Machine-learning estimates, not calculations

Calculations on Ru on interstitial sites, q = +1 in monoclinic HfO2 with ML-r2SCAN yield a hopping barrier for long-range diffusion of 3.13 eV.